Rough figures, taken from calculations and perturbed at random

approximate HSE06 predicts that substitutional Hf on the Al sublattice paired with a missing O atom in α-Al2O3 has a complex binding energy for total charge +3 of -1.3 eV.

approximate HSE06 gives B on the C site paired with O at a C site in 4H-SiC a binding energy (positive if they attract) (B_C(-1) + O_C(+1) → B_C–O_C(0)) of 0.66 eV.

approximate HSE06 predicts that the Y_Hf-Y_Hf pair in monoclinic HfO2 has a binding energy of the neutral pair of 0.17 eV.

approximate HSE06 gives the 1NN complex of Be substituting for Ga with F at an interstitial site in wurtzite GaN (remark: Be_Ga–F_i can rearrange into a lower defect; F_i can rearrange into a lower defect) a binding energy (positive if they attract) (Fermi level at the conduction band's bottom) of -0.7 eV.

approximate HSE06 predicts that a C atom occupying an O site paired with N in place of one O atom in Hf0.5Zr0.5O2 in hafnia's polar orthorhombic form, with Hf and Zr in alternate (001) planes (remark: C_O–N_O(+5) may not be converged; the host may rearrange around C_O(+6); C_O(+6) may not be converged; a level of C_O–N_O may be missing) has an energy lowering upon pairing, C_O(+6) + N_O(-1) → C_O–N_O(+5) of 3.02 eV.

approximate HSE06 gives the Y-on-Zr substitution in the first coordination shell of substitutional C on the O site in monoclinic ZrO2 [P21/c] a binding energy associated with C_O(-2) + Y_Zr(-1) → C_O–Y_Zr(-3) of -0.56 eV.

approximate HSE06 predicts that a vacancy of O next to a vacancy of Si in α-quartz SiO2 [P3221] has a binding energy of the neutral pair of 4.82 eV.

approximate HSE06 predicts that the S_N-N_i complex in wurtzite AlN [P63mc] has a binding energy in the neutral charge state of 3.43 eV.

approximate HSE06 predicts that the N_O-S_O complex in monoclinic Ga2O3 has a fixed-charge binding energy (q = +1) of 1.97 eV.

approximate HSE06 gives Al at a site normally held by Si adjacent to the Fe interstitial in silicon an energy released by the reaction Al_Si(-1) + Fe_i(+1) → Al_Si–Fe_i(0) of 0.8 eV.